# Machine-learning estimates for real and hypothetical materials (not calculations)

At the ML-r2SCAN+U level, BiCd2V3(PO4)6 (P1) shows an energy offset of the next same-spin conduction band of 0.02 eV.

According to ML-r2SCAN+rVV10 shifted to the HSE06 gap, Rb3NbOS3 (R3m) has a n(589 nm) of 2.03.

According to ML-r2SCAN meta-GGA, KYMo2O8 (Pbcn) (at 300 K) has a median lifetime of heat-carrying phonons of 1.96 ps.

At the ML-r2SCAN+U level, Si3O4 (P1) shows a density of 2.51 g/cc.